Values estimated by a neural network for possibly hypothetical materials (not simulated directly)

[ML-r2SCAN] Ti₄Zn (I4/mcm): resistivity × MFP along the best axis = 16.5 ×10⁻¹⁶ Ω m²
[ML-r²SCAN+rVV10 with HSE06 band edges] LaBr₃(112̄0) covered by VH₂(110) (remark: this method failed a lab check): p-type Schottky barrier = 3.52 eV